## CaZr2F11 [Ibam]
ML-DFT (r2SCAN) results
enthalpy of formation: -3.68 eV atom⁻¹